Output of a DFT surrogate.

crystal; space group; case; theory; result
CaAl2Te4; I422; temperature: 300; ML-r2SCAN+rVV10; mean lattice thermal conductivity with one isotope of each element at 300 K by the Boltzmann equation in r2SCAN 1.34 W/(m K)
TaTe₂/AlGaAs₂(110) interface; -; -; ML-r2SCAN meta-GGA; interface energy 0.84 J/m²